Surrogate-model predictions

According to ML-estimated r2SCAN+rVV10, Rb$_{2}$O(111) grown on Sr$_{3}$P$_{2}$O$_{8}$(0001) has a work of separation per unit area of 0.6 J m⁻². At the ML-estimated r2SCAN+rVV10 level, Sr$_{2}$TiO$_{4}$(001) grown on Cs$_{2}$HgO$_{2}$(001) shows a work of separation per unit area of 0.3 J m⁻². According to ML-estimated r2SCAN+rVV10, FeAl$_{3}$Si$_{2}$(001) grown on YbIn(100) has a work of separation per unit area of 2.4 J m⁻². At the ML-estimated r2SCAN+rVV10 level, the Mo-terminated Mo$_{3}$Si(001) (A15 structure)–Pb(001) interface (remark: this method has passed no lab check, and failed one on pairs that react) shows an interface separation energy of 2 J m⁻². At the ML-estimated r2SCAN+rVV10 level, Nb$_{2}$B$_{3}$(010) grown on BaNbO$_{3}$(100) shows a work of separation per unit area of 2.6 J m⁻². At the ML-estimated r2SCAN+rVV10 level, CoSn(10$\bar{1}$0) grown on MnTe(0001) (remark: this method failed a lab check: work of separation) shows a work of separation per unit area of 1.3 J m⁻². At the ML-estimated r2SCAN+rVV10 level, Hf$_{3}$Te$_{2}$(001) grown on ScNbO$_{4}$(110) (remark: this method failed a lab check: work of separation) shows a work of separation per unit area of 0.3 J m⁻². According to ML-estimated r2SCAN+rVV10, C2/m TaTe2(20-1) on Pm-3m TiIr3(111) has a work of separation per unit area of 1.7 J m⁻². At the ML-estimated r2SCAN+rVV10 level, the WO$_{2}$(100) (tugarinovite structure)–Bi(0001) interface (remark: this method has passed no lab check, and failed one on pairs that react) shows an interface separation energy of 0.7 J m⁻². At the ML-estimated r2SCAN+rVV10 level, LaZn$_{5}$(10$\bar{1}$0) grown on FeCo(110) shows a work of separation per unit area of 3.2 J m⁻². At the ML-estimated r2SCAN+rVV10 level, Hf$_{3}$AlN(001) grown on CaSnF$_{6}$(01$\bar{1}$2) (remark: this method failed a lab check: work of separation) shows a work of separation per unit area of 3.5 J m⁻². According to ML-estimated r2SCAN+rVV10, Ba$_{2}$BiSbO$_{6}$(10$\bar{1}$4) grown on ScPtSb(110) has a work of separation per unit area of 1.9 J m⁻². At the ML-estimated r2SCAN+rVV10 level, Tc(10$\bar{1}$0) grown on YNiSb(100) (remark: this method failed a lab check: work of separation) shows a work of separation per unit area of 2.8 J m⁻². According to ML-estimated r2SCAN+rVV10, Nb$_{3}$Si(100) grown on TiAl(101) has a work of separation per unit area of 3.6 J m⁻². At the ML-estimated r2SCAN+rVV10 level, δ-NbN(100) grown on NdCd(100) shows a work of separation per unit area of 1.9 J m⁻². At the ML-estimated r2SCAN+rVV10 level, W$_{2}$B(101) grown on Ag(111) shows a work of separation per unit area of 2.8 J m⁻². At the ML-estimated r2SCAN+rVV10 level, Fm-3m PbSe(111) on F-43m InAs(111)A shows a work of separation per unit area of 0.7 J m⁻². At the ML-estimated r2SCAN+rVV10 level, HfS$_{2}$(0001) grown on AgGaS$_{2}$(110) shows a work of separation per unit area of 0.2 J m⁻². According to ML-estimated r2SCAN+rVV10, Nb$_{3}$Al$_{2}$C(110) grown on ferroelectric orthorhombic ZrO$_{2}$(110) (remark: this method failed a lab check: work of separation) has a work of separation per unit area of 2.4 J m⁻². According to ML-estimated r2SCAN+rVV10, BaSiO$_{3}$(001) grown on SnO$_{2}$(101) has a work of separation per unit area of 1.6 J m⁻². According to ML-estimated r2SCAN+rVV10, the TaN-terminated TaN(10$\bar{1}$1) (tungsten carbide structure)–Mo(110) interface (remark: this method has passed no lab check, and failed one on pairs that react) has an interface separation energy of 4.4 J m⁻². According to ML-estimated r2SCAN+rVV10, LuPd(110) grown on Co$_{2}$Si(101) has a work of separation per unit area of 3.7 J m⁻². At the ML-estimated r2SCAN+rVV10 level, LaSn$_{3}$(110) grown on rhombohedral Al$_{2}$O$_{3}$(01$\bar{1}$2) (remark: this method failed a lab check: work of separation) shows a work of separation per unit area of 0.8 J m⁻². According to ML-estimated r2SCAN+rVV10, the PdCoO$_{2}$(01$\bar{1}$2) (delafossite structure)–Ni(111) interface (remark: this method has passed no lab check, and failed one on pairs that react) has an interface separation energy of 2.7 J m⁻².